Source of all values: a machine-learned model estimating the named method's output, not calculations or measurements. Some random noise has been added.

We report the surrogate r2SCAN dopant segregation energy (positive if the dopant prefers the semiconductor interior to every interface site) for the Al-on-Si substitution at an interface site in the amorphous Al0.6Nd0.4O1.5/Si(001) stack (remark: an idealized interface; a learned potential made the glass) as about -1.4 eV.
The entry for the interface between Ir(001) and NaF(001) (rock salt structure) containing 11.7 Al atoms per square nanometre (remark: this method failed a lab check: a work of adhesion's change between two substrates) records the surrogate r2SCAN+rVV10 relaxed work of separation as 0.8 J/m2.
For reference, the surrogate r2SCAN+rVV10 work of separation (relaxed, with the impurity staying on whichever surface gives the lower energy) for Pd(111) deposited over 5.9 atoms of Mg per square nanometre on BaO-ended cubic perovskite-type BaSnO3(001) (remark: this method failed a lab check: a work of adhesion's change between two substrates) is 2.35 J/m2.
In the surrogate r2SCAN description of Be on the Si sublattice at the interface between Sr5Ge3 and Si(110) (remark: an idealized interface), the best-site segregation energy (interface minus semiconductor interior) is -1.7 eV.
Our surrogate HSE06 estimate of the binding energy for a pair of adjacent defects in SiGe, ordered as zinc blende (the real alloy is random) comprising Na at an interstitial site and La on the Ge sublattice (remark: all defects neutral) is 2.30 eV.
Note on the interface between Ir(111) and MgWO4(010) (wolframite structure) containing 2.9e14 S atoms per square centimetre (remark: not checked against measurements): interfacial work of separation with surrogate r2SCAN is 0.1 J/m².
For Ru at a site normally held by Ge and one Re atom in place of a host Ge atom in adjacent positions in the SiGe, ordered as zinc blende (the real alloy is random) lattice (remark: all defects neutral), the defect-pair binding energy expected from surrogate HSE06 is 0.2 eV.
